| Compound | Functional | Remark | Result |
|---|---|---|---|
| a-Mg<sub>0.6</sub>Dy<sub>0.4</sub>O<sub>1.03</sub>N<sub>0.11</sub> on germanium | ML-r2SCAN with hybrid band edges | a learned potential made the glass; this method failed a lab check; 4f levels left out | ΔE<sub>c</sub> (Mg<sub>0.6</sub>Dy<sub>0.4</sub>O<sub>1.03</sub>N<sub>0.11</sub> relative to Ge) 2.1 eV |
| amorphous Sc0.8Ti0.2O1.6 on monolayer WSe2 | ML-r2SCAN with hybrid band edges | a learned potential made the glass; this method failed a lab check | ΔE<sub>c</sub> (Sc<sub>0.8</sub>Ti<sub>0.2</sub>O<sub>1.6</sub> relative to WSe<sub>2</sub>) 1.4 eV |
| a-Ti<sub>0.9</sub>P<sub>0.1</sub>O<sub>2.05</sub> on gallium nitride | ML-r2SCAN with hybrid band edges | a learned potential made the glass; this method failed a lab check | ΔE<sub>c</sub> (Ti<sub>0.9</sub>P<sub>0.1</sub>O<sub>2.05</sub> relative to GaN) 0.8 eV |
| amorphous Dy0.9Ho0.1O2 on GaN | ML-r2SCAN with hybrid band edges | a learned potential made the glass; this method failed a lab check; 4f levels left out | ΔE<sub>c</sub> (Dy<sub>0.9</sub>Ho<sub>0.1</sub>O<sub>2</sub> relative to GaN) 1.5 eV |
| a-Hf<sub>0.9</sub>Sc<sub>0.1</sub>O<sub>1.95</sub> on 4H-SiC | ML-r2SCAN with hybrid band edges | a learned potential made the glass; this method failed a lab check | ΔE<sub>c</sub> (Hf<sub>0.9</sub>Sc<sub>0.1</sub>O<sub>1.95</sub> relative to 4H-SiC) 0.9 eV |
| a-Hf<sub>0.8</sub>In<sub>0.2</sub>O<sub>1.9</sub> on 4H-SiC | ML-r2SCAN with hybrid band edges | a learned potential made the glass; this method failed a lab check | ΔE<sub>c</sub> (Hf<sub>0.8</sub>In<sub>0.2</sub>O<sub>1.9</sub> relative to 4H-SiC) 0.0 eV |
| a-Al<sub>0.8</sub>Er<sub>0.2</sub>O<sub>1.5</sub> on gallium nitride | ML-r2SCAN with hybrid band edges | a learned potential made the glass; this method failed a lab check; 4f levels left out | ΔE<sub>c</sub> (Al<sub>0.8</sub>Er<sub>0.2</sub>O<sub>1.5</sub> relative to GaN) 2.3 eV |
| amorphous Pr0.9Zr0.1O1.1 on Si | ML-r2SCAN with hybrid band edges | a learned potential made the glass; this method failed a lab check; 4f levels left out | ΔE<sub>c</sub> (Pr<sub>0.9</sub>Zr<sub>0.1</sub>O<sub>1.1</sub> relative to Si) 1.4 eV |
| a-Sm<sub>0.6</sub>Ta<sub>0.4</sub>O<sub>1.9</sub> on SiGe | ML-r2SCAN with hybrid band edges | a learned potential made the glass; this method failed a lab check; 4f levels left out | ΔE<sub>c</sub> (Sm<sub>0.6</sub>Ta<sub>0.4</sub>O<sub>1.9</sub> relative to SiGe) 1.8 eV |
| a-MgO<sub>0.86</sub>N<sub>0.1</sub> on gallium nitride | ML-r2SCAN with hybrid band edges | a learned potential made the glass; this method failed a lab check | ΔE<sub>c</sub> (Mg<sub>1</sub>O<sub>0.86</sub>N<sub>0.1</sub> relative to GaN) 0.4 eV |
| amorphous Ta0.8Al0.2O2.3 on monolayer MoS2 | ML-r2SCAN with hybrid band edges | a learned potential made the glass; this method failed a lab check | ΔE<sub>c</sub> (Ta<sub>0.8</sub>Al<sub>0.2</sub>O<sub>2.3</sub> relative to MoS<sub>2</sub>) 1.2 eV |
| amorphous Al0.8Y0.2O1.29N0.14 on 4H-SiC | ML-r2SCAN with hybrid band edges | a learned potential made the glass; this method failed a lab check | ΔE<sub>c</sub> (Al<sub>0.8</sub>Y<sub>0.2</sub>O<sub>1.29</sub>N<sub>0.14</sub> relative to 4H-SiC) 0.8 eV |
| amorphous Al0.5Nd0.5O0.91N0.39 on GaN | ML-r2SCAN with hybrid band edges | a learned potential made the glass; this method failed a lab check; 4f levels left out | ΔE<sub>c</sub> (Al<sub>0.5</sub>Nd<sub>0.5</sub>O<sub>0.91</sub>N<sub>0.39</sub> relative to GaN) 1.3 eV |
| a-Y<sub>0.6</sub>Si<sub>0.4</sub>O<sub>1.7</sub> on germanium | ML-r2SCAN with hybrid band edges | a learned potential made the glass; this method failed a lab check | ΔE<sub>c</sub> (Y<sub>0.6</sub>Si<sub>0.4</sub>O<sub>1.7</sub> relative to Ge) 3.2 eV |
| amorphous B0.9Al0.1O1.09N0.27 on 4H-SiC | ML-r2SCAN with hybrid band edges | a learned potential made the glass; this method failed a lab check | ΔE<sub>c</sub> (B<sub>0.9</sub>Al<sub>0.1</sub>O<sub>1.09</sub>N<sub>0.27</sub> relative to 4H-SiC) 3.2 eV |
| amorphous Ta0.7Si0.3O2.35 on 4H-SiC | ML-r2SCAN with hybrid band edges | a learned potential made the glass; this method failed a lab check | ΔE<sub>c</sub> (Ta<sub>0.7</sub>Si<sub>0.3</sub>O<sub>2.35</sub> relative to 4H-SiC) 0.6 eV |
| a-Sc<sub>0.9</sub>Sr<sub>0.1</sub>Si<sub>1.9</sub> on 4H-SiC | ML-r2SCAN with hybrid band edges | a learned potential made the glass; this method failed a lab check | ΔE<sub>c</sub> (Sc<sub>0.9</sub>Sr<sub>0.1</sub>Si<sub>1.9</sub> relative to 4H-SiC) 0.2 eV |
| a-Ba<sub>0.7</sub>V<sub>0.3</sub>O<sub>1.45</sub> on Si<sub>3</sub>Ge | ML-r2SCAN with hybrid band edges | a learned potential made the glass; this method failed a lab check | ΔE<sub>c</sub> (Ba<sub>0.7</sub>V<sub>0.3</sub>O<sub>1.45</sub> relative to Si<sub>3</sub>Ge) 1.4 eV |
| a-Hf<sub>0.8</sub>Sn<sub>0.2</sub>O<sub>1.71</sub>N<sub>0.19</sub> on gallium nitride | ML-r2SCAN with hybrid band edges | a learned potential made the glass; this method failed a lab check | ΔE<sub>c</sub> (Hf<sub>0.8</sub>Sn<sub>0.2</sub>O<sub>1.71</sub>N<sub>0.19</sub> relative to GaN) 0.8 eV |
| a-LuTaO<sub>4</sub> on silicon | ML-r2SCAN with hybrid band edges | a learned potential made the glass; this method failed a lab check | ΔE<sub>c</sub> (LuTaO<sub>4</sub> relative to Si) 1.2 eV |
| a-Nb<sub>0.9</sub>Zr<sub>0.1</sub>O<sub>2.45</sub> on single-layer tungsten disulfide | ML-r2SCAN with hybrid band edges | a learned potential made the glass; this method failed a lab check | ΔE<sub>c</sub> (Nb<sub>0.9</sub>Zr<sub>0.1</sub>O<sub>2.45</sub> relative to WS<sub>2</sub>) 0.0 eV |
| a-Sr<sub>0.6</sub>Si<sub>0.4</sub>O<sub>1.4</sub> on single-layer molybdenum disulfide | ML-r2SCAN with hybrid band edges | a learned potential made the glass; this method failed a lab check | ΔE<sub>c</sub> (Sr<sub>0.6</sub>Si<sub>0.4</sub>O<sub>1.4</sub> relative to MoS<sub>2</sub>) 3.6 eV |
| a-Zn<sub>0.9</sub>B<sub>0.1</sub>O<sub>1.05</sub> on 4H-SiC | ML-r2SCAN with hybrid band edges | a learned potential made the glass; this method failed a lab check | ΔE<sub>c</sub> (Zn<sub>0.9</sub>B<sub>0.1</sub>O<sub>1.05</sub> relative to 4H-SiC) -1.6 eV |
| a-La<sub>0.8</sub>Zr<sub>0.2</sub>O<sub>1.6</sub> on silicon | ML-r2SCAN with hybrid band edges | a learned potential made the glass; this method failed a lab check | ΔE<sub>c</sub> (La<sub>0.8</sub>Zr<sub>0.2</sub>O<sub>1.6</sub> relative to Si) 1.8 eV |
| a-Ge<sub>0.7</sub>Si<sub>0.3</sub>O<sub>2</sub> on In<sub>2</sub>AsP | ML-r2SCAN with hybrid band edges | a learned potential made the glass; this method failed a lab check | ΔE<sub>c</sub> (Ge<sub>0.7</sub>Si<sub>0.3</sub>O<sub>2</sub> relative to In<sub>2</sub>AsP) 2.6 eV |
| a-La<sub>0.9</sub>Sc<sub>0.1</sub>O<sub>1.5</sub> on single-layer molybdenum diselenide | ML-r2SCAN with hybrid band edges | a learned potential made the glass; this method failed a lab check | ΔE<sub>c</sub> (La<sub>0.9</sub>Sc<sub>0.1</sub>O<sub>1.5</sub> relative to MoSe<sub>2</sub>) 3.4 eV |
| a-Tm<sub>0.7</sub>Si<sub>0.3</sub>O<sub>1.65</sub> on silicon | ML-r2SCAN with hybrid band edges | a learned potential made the glass; this method failed a lab check; 4f levels left out | ΔE<sub>c</sub> (Tm<sub>0.7</sub>Si<sub>0.3</sub>O<sub>1.65</sub> relative to Si) 2.0 eV |
| a-Al<sub>0.8</sub>B<sub>0.2</sub>O<sub>0.91</sub>N<sub>0.39</sub> on 4H-SiC | ML-r2SCAN with hybrid band edges | a learned potential made the glass; this method failed a lab check | ΔE<sub>c</sub> (Al<sub>0.8</sub>B<sub>0.2</sub>O<sub>0.91</sub>N<sub>0.39</sub> relative to 4H-SiC) 1.1 eV |
| a-Ge<sub>0.7</sub>Ca<sub>0.3</sub>O<sub>1.7</sub> on 4H-SiC | ML-r2SCAN with hybrid band edges | a learned potential made the glass; this method failed a lab check | ΔE<sub>c</sub> (Ge<sub>0.7</sub>Ca<sub>0.3</sub>O<sub>1.7</sub> relative to 4H-SiC) 0.0 eV |
| amorphous ScNbO4 on Si | ML-r2SCAN with hybrid band edges | a learned potential made the glass; this method failed a lab check | ΔE<sub>c</sub> (ScNbO<sub>4</sub> relative to Si) 0.5 eV |
| a-Nb<sub>0.8</sub>Hf<sub>0.2</sub>O<sub>2.4</sub> on germanium | ML-r2SCAN with hybrid band edges | a learned potential made the glass; this method failed a lab check | ΔE<sub>c</sub> (Nb<sub>0.8</sub>Hf<sub>0.2</sub>O<sub>2.4</sub> relative to Ge) 1.2 eV |
| amorphous Mg0.7Ta0.3O1.45 on Si | ML-r2SCAN with hybrid band edges | a learned potential made the glass; this method failed a lab check | ΔE<sub>c</sub> (Mg<sub>0.7</sub>Ta<sub>0.3</sub>O<sub>1.45</sub> relative to Si) 1.5 eV |